Machine-learning estimates, not calculations

P63/mmc RhTe(10-11) on F-43m GaAs(111)B | estimated r²SCAN+rVV10 (remark: this method failed a lab check: work of separation) | work of interfacial separation 1.4 J m-2
film of tetragonal Pt2Si(112) on hexagonal Ru(10-11) | estimated r²SCAN+rVV10 | work of interfacial separation 4.11 J m-2
Fm-3m YSb(100) on Pm-3m BaSnO3(100) | estimated r²SCAN+rVV10 (remark: this method failed a lab check: work of separation) | work of interfacial separation 1.5 J m-2
film of cubic LaTe(100) on tetragonal Ta2B(101) | estimated r²SCAN+rVV10 | work of interfacial separation 2.17 J m-2
film of cubic Ta(110) on orthorhombic Hf3AlN(021) | estimated r²SCAN+rVV10 | work of interfacial separation 4.37 J m-2
film of cubic Al(111) on cubic PbTiO3(100) | estimated r²SCAN+rVV10 (remark: this method failed a lab check: work of separation) | work of interfacial separation 1.44 J m-2
film of hexagonal MoN(10-10) on orthorhombic CrB4(100) | estimated r²SCAN+rVV10 | work of interfacial separation 5.16 J m-2
P-421c Pd4S(110) on R-3m TlBiS2(0001) | estimated r²SCAN+rVV10 (remark: this method failed a lab check: work of separation) | work of interfacial separation 1.51 J m-2
film of rhombohedral RbIO3(11-20) on monoclinic ZrSe3(001) | estimated r²SCAN+rVV10 | work of interfacial separation 0.23 J m-2
film of cubic Ag(111) on cubic CoSi(111) | estimated r²SCAN+rVV10 | work of interfacial separation 2.27 J m-2
P63/mmc Mg(10-10) on P63/mmc Ti(10-11) | estimated r²SCAN+rVV10 | work of interfacial separation 2.57 J m-2
film of rhombohedral PtTe(0001) on cubic BaNbO3(100) | estimated r²SCAN+rVV10 | work of interfacial separation 1.19 J m-2
film of orthorhombic SrY2O4(001) on hexagonal CdBr2(0001) | estimated r²SCAN+rVV10 | work of interfacial separation 0.36 J m-2
film of cubic AuZn(100) on hexagonal AlB2(0001) | estimated r²SCAN+rVV10 | work of interfacial separation 2.52 J m-2
film of tetragonal SrNb4O6(001) on hexagonal MoN(10-10) | estimated r²SCAN+rVV10 | work of interfacial separation 1.92 J m-2
Na(110) on AlN(10−10) (wurtzite structure) | estimated r²SCAN+rVV10 (remark: this method failed its lab check) | work of separation (WoS) 1.01 J m-2